Within ML-r2SCAN, Rb<sub>2</sub>GeCl<sub>6</sub> (Fm-3m) is found to have an estimated smallest valence-to-conduction band separation at the same k-point of 2.37 eV.
Within ML-HSE06, SiSe2S5 (P1) is found to have an estimated smallest valence-to-conduction band separation at the same k-point of 2.43 eV.
Within ML-HSE06, K<sub>2</sub>AsSeS<sub>2</sub> (I-43m) is found to have an estimated smallest valence-to-conduction band separation at the same k-point of 2.65 eV.
Within ML-HSE06, SnGaPtIrHf<sub>2</sub>Li<sub>2</sub> (Cc) is found to have an estimated smallest valence-to-conduction band separation at the same k-point of 1.99 eV.